Estimates for ideal, clean interfaces

ferroelectric orthorhombic HfO₂(100) covered by cubic PdCu₃(110)
functional: ML-predicted r2SCAN+rVV10
remark: this method failed a lab check: work of separation
ideal work of separation (W_sep): 1.32 J m-2